Estimates for ideal, clean interfaces

formula, functional, remark, interface separation energy [J/m2]
LiOH(001)/Ba2ZnBi2(010), surrogate r2SCAN+rVV10, -, 0.47
Y5Ge3(10-10)/Zn2SnO4(100) [spinel (110)], surrogate r2SCAN+rVV10, this method failed a lab check: work of separation, 3.17
HfRu(110)/Hf3AlN(010), surrogate r2SCAN+rVV10, -, 4.73
Mo3Te4(10-11)/NbP(001), surrogate r2SCAN+rVV10, -, 2.24
MoN(10-10)/LaSeF(10-10), surrogate r2SCAN+rVV10, this method failed a lab check: work of separation, 1.13
Pbam Y4C5(010) on Pnma NiGe(011), surrogate r2SCAN+rVV10, -, 2.44
NiMnSb(100)/Pt(100), surrogate r2SCAN+rVV10, -, 4.34
KNO3(11-20)/RbTbSe2(10-14), surrogate r2SCAN+rVV10, -, 0.41
Zr(10-10)/Cu(111), surrogate r2SCAN+rVV10, -, 3.52
LaTe(100)/YbIn(100), surrogate r2SCAN+rVV10, -, 1.24
ZrTe3(001)/ScPt(110), surrogate r2SCAN+rVV10, -, 1.25
Fm-3m Ag(111) on Pnma PdSi(101), surrogate r2SCAN+rVV10, -, 2.06
Ta(100)/NbAs(103), surrogate r2SCAN+rVV10, -, 3.63
ScGe(010)/Ti2GaN(0001), surrogate r2SCAN+rVV10, -, 3.04
TaGe2(0001)/BeS(110), surrogate r2SCAN+rVV10, this method failed a lab check: work of separation, 0.75
BaO2(001)/CaHCl(001), surrogate r2SCAN+rVV10, -, 0.46